Machine-learning estimates, not calculations

Pm-3m Fe4N (100) on a Fm-3m NaI (110) substrate by ML-r²SCAN+rVV10 (remark: this method failed a lab check: work of separation) => work of separation (WoS) 0.65 J/m^2